Rb2GeCl4 [P21/m] | ML-r²SCAN | bulk modulus 11.8 GPa
P3PdSr2 [P2_1/c] | ML-r²SCAN | bulk modulus 63 GPa
K3Na2O6Pu [C2/m] | ML-r2SCAN+U | bulk modulus 53 GPa
MnTeS [P-6m2] | ML-r2SCAN+rVV10 | bulk modulus 33.8 GPa
RhIn3Al [I4mm] | ML-r²SCAN | bulk modulus 79 GPa
Ti4AuSi7 [Im-3m] | ML-r²SCAN | bulk modulus 148 GPa
AgCaSeTe2Y [P-1] | ML-r2SCAN+rVV10 | bulk modulus 46.3 GPa
AlTi5Zn2 [P4/nbm] | ML-r²SCAN | bulk modulus 113 GPa
Na6CaMg2Ge3Te12 [P63] | ML-r2SCAN+rVV10 | bulk modulus 23.6 GPa
InPd2Zr [P6_3/mmc] | ML-r²SCAN | bulk modulus 147 GPa
BaInO6SbSr [I-42m] | ML-r2SCAN+rVV10 | bulk modulus 153 GPa
ordered Ba0.5Ca0.5O2 [P4/mbm] | ML-r²SCAN | bulk modulus 88 GPa